a-La₀.₄₈Hf₀.₂₈Al₀.₂₄O₁.₆₄
functional: ML-r2SCAN+rVV10
remark: a learned potential made the glass
ΔE_f: -3.65 eV/atom

amorphous Sb19Se35S46
functional: ML-r2SCAN+rVV10
remark: a learned potential made the glass
ΔE_f: -0.01 eV/atom

a-Ta₀.₇₆Y₀.₁₄Te₀.₁O₂.₃₁
functional: ML-r2SCAN+rVV10
remark: a learned potential made the glass
ΔE_f: -2.97 eV/atom

a-Nb₀.₅₄Lu₀.₄₆O₂.₀₄
functional: ML-r2SCAN+rVV10
remark: a learned potential made the glass
ΔE_f: -3.27 eV/atom